# Learned estimates of DFT results for materials that may not exist (not calculations)

Task: estimate the ML-HSE06 result for monoclinic K4IrO4 (C2/m).
Answer: predicted direct band gap 2.57 eV

Task: estimate the ML-r2SCAN result for hexagonal Ba2ZnSnGe2 (P6_3/mmc).
Answer: resistivity scaling figure of merit ρλ for the best axis 112 ×10⁻¹⁶ Ω m²

Q: What does ML-r²SCAN+rVV10 give for hexagonal KTh2P3 (P6_3/mmc)?
A: The predicted direct band gap is 1.31 eV.

Task: estimate the ML-r²SCAN+rVV10 result for Ir(001) on BaO(110) (rock salt structure).
Answer: interlayer distance at the interface 2.18 Å

Task: estimate the ML-r²SCAN+rVV10 result for monoclinic Mn2H10F10P2Np2 (C2/c).
Answer: bulk-to-shear modulus ratio 2.35

Q: What does ML-r2SCAN give for orthorhombic UMn3Ge (Cmcm)?
A: The ρλ is 22.0 ×10⁻¹⁶ Ω m².

Task: estimate the ML-r²SCAN+U result for SrRh3O7 (P21/m).
Answer: phonon zero-point energy EZP 69.0 meV/atom

Q: What does ML-r2SCAN give for CaAu2(SeO4)4 (C2/m)?
A: The pressure derivative of the band gap is 11 meV/GPa.

Q: What does ML-r²SCAN with HSE06 band edges give for the Ga2AsSb(110)/ZrGa2 interface (remark: this method failed a lab check)?
A: The ΦBp is 0.34 eV.

Task: estimate the ML-r²SCAN+rVV10 result for orthorhombic Sr2MgAsP (Cmc2_1).
Answer: bulk-to-shear modulus ratio 1.54

Task: estimate the ML-r2SCAN result for tetragonal Sr2PdPt4As3 (P-4m2).
Answer: D(EF) 0.521 per eV per atom

Q: What does ML-r²SCAN+U shifted to the HSE06 gap give for orthorhombic MgNiGeO4 (Pnma)?
A: The ideal solar cell efficiency for a 0.5 μm thick absorber with direct absorption only is 0.0 %.